Values estimated by a neural network for real and hypothetical materials (not simulated directly):

With ML-r²SCAN, we obtain for Mn7Co6Si2B9 (P3m1) a ħω_p of 2.1 eV.
With ML-r²SCAN, we obtain for Tc2Pd9Pt3Au2 (P4/mmm) a ħω_p of 4.1 eV.
With ML-r²SCAN, we obtain for ordered Si0.5Ge0.5Pd8 (P-6m2) a ħω_p of 3.7 eV.
With ML-r²SCAN, we obtain for Ba6La4Sn5Pt5 (F-43m) a ħω_p of 1.1 eV.